ML estimates for possibly hypothetical materials (not first-principles results):

At the ML-DFT (r2SCAN) level, the strontium manganese molybdenum nitride Sr₂MnMoN₄ (P1̄, no. 2) shows a mean electron mass of 1.7 m_e.
At the ML-DFT (r2SCAN) level, BaPF (P2221) shows a mean electron mass of 0.7 m_e.
According to ML-DFT (r2SCAN), Cs8SiSnO8 (P21) has a mean electron mass of 0.5 m_e.
At the ML-DFT (r2SCAN) level, Ca2HfO4 (C2/m) shows a mean electron mass of 0.7 m_e.